Crystal, Space group, Functional, Estimated SOC-corrected band gap [eV]
CuIrLi2, "P4/mmm, No. 123", ML-r²SCAN, 0.00